Machine-learning estimates, not calculations

surrogate r²SCAN+rVV10 predicts that Fm-3m Pt(111) on R-3m RbHoSe2(10-14) (remark: this method failed a lab check: work of separation) has a separation work of 1.44 J m⁻².

surrogate r²SCAN+rVV10 gives W(110) on top of RuB2(110) (remark: this method has passed no lab check, and failed one on pairs that react) an ideal work of separation (W_sep) of 5.23 J m⁻².

surrogate r²SCAN+rVV10 gives Ag2O(110) on top of BaS3(001) a separation work of 0.82 J m⁻².

surrogate r²SCAN+rVV10 predicts that PtCoO2(0001) on top of CdF2(111) (remark: this method failed a lab check: work of separation) has a separation work of 1.93 J m⁻².

surrogate r²SCAN+rVV10 predicts that Os(0001) on top of CaH2(011) (remark: this method failed a lab check: work of separation) has a separation work of 2.26 J m⁻².

surrogate r²SCAN+rVV10 predicts that Cu15Si4(110) on top of Ir(110) has a separation work of 4.69 J m⁻².

surrogate r²SCAN+rVV10 gives NiB(010) on top of RhSi(100) a separation work of 2.79 J m⁻².

surrogate r²SCAN+rVV10 gives ThP(100) on top of Ba3SnO(100) a separation work of 1.03 J m⁻².

surrogate r²SCAN+rVV10 gives Pm-3m ZrRh3(111) on P42/mnm Ti2N(110) a separation work of 4.52 J m⁻².

surrogate r²SCAN+rVV10 gives Os(0001) on top of Mo2C(010) a separation work of 5.4 J m⁻².

surrogate r²SCAN+rVV10 predicts that V3Ge(100) on top of hexagonal YSi2(11-20) has a separation work of 3.02 J m⁻².

surrogate r²SCAN+rVV10 gives NaHF2(01-12) on top of cubic GeTe(110) a separation work of 0.25 J m⁻².

surrogate r²SCAN+rVV10 predicts that Rh(100) on top of BiOI(001) (remark: this method failed a lab check: work of separation) has a separation work of 0.96 J m⁻².

surrogate r²SCAN+rVV10 predicts that Pnma Cr3C2(100) on P-6m2 NbN(10-10) has a separation work of 3.88 J m⁻².

surrogate r²SCAN+rVV10 predicts that NdPt2(100) on top of TiO2(112) (I41/amd) (remark: this method failed a lab check: work of separation) has a separation work of 2.16 J m⁻².

surrogate r²SCAN+rVV10 gives AgAlTe2(110) on top of CsBr(110) a separation work of 0.24 J m⁻².

surrogate r²SCAN+rVV10 gives FePt(100) on top of YIr2(111) a separation work of 3.71 J m⁻².

surrogate r²SCAN+rVV10 gives NbB2(0001) on top of monoclinic MoO2(10-1) a separation work of 3.74 J m⁻².

surrogate r²SCAN+rVV10 gives ScNi2(111) on top of Au(100) a separation work of 3.5 J m⁻².

surrogate r²SCAN+rVV10 gives La(001) on top of MoC(10−11) (remark: this method has passed no lab check, and failed one on pairs that react) an ideal work of separation (W_sep) of 3.08 J m⁻².

surrogate r²SCAN+rVV10 predicts that Ta3Al2C(100) on top of Sr4As2O(001) (remark: this method failed a lab check: work of separation) has a separation work of 1.91 J m⁻².

surrogate r²SCAN+rVV10 predicts that RuO2(101) on top of ScPt(110) has a separation work of 3.53 J m⁻².

surrogate r²SCAN+rVV10 gives Fm-3m NbC(100) on I4/mcm Ba3SiO5(001) (remark: this method failed a lab check: work of separation) a separation work of 1.11 J m⁻².

surrogate r²SCAN+rVV10 predicts that HfTe2(0001) on top of Ir(111) has a separation work of 1.27 J m⁻².

surrogate r²SCAN+rVV10 predicts that YZn(100) on top of ScAl3(111) has a separation work of 2.41 J m⁻².

surrogate r²SCAN+rVV10 gives PrCd(100) on top of ε-GaSe(0001) (remark: this method failed a lab check: work of separation) a separation work of 1.5 J m⁻².

surrogate r²SCAN+rVV10 gives I4/m Zr5Te4(100) on Fm-3m Co2MnGa(110) a separation work of 1.72 J m⁻².

surrogate r²SCAN+rVV10 gives Be(0001) on top of Si-ended Mo3Si(110) (remark: this method has passed no lab check, and failed one on pairs that react) an ideal work of separation (W_sep) of 2.78 J m⁻².

surrogate r²SCAN+rVV10 predicts that Pnnm NiSb2(010) on P63/mmc Ti(0001) has a separation work of 3.12 J m⁻².

surrogate r²SCAN+rVV10 predicts that Cu2ZnGeSe4(101) on top of B6As(0001) has a separation work of 2.16 J m⁻².

surrogate r²SCAN+rVV10 predicts that Fd-3m LaRh2(110) on P-62m TaN(10-11) has a separation work of 3.12 J m⁻².

surrogate r²SCAN+rVV10 gives I4/mmm OsAl2(001) on Fm-3m KBr(110) a separation work of 0.4 J m⁻².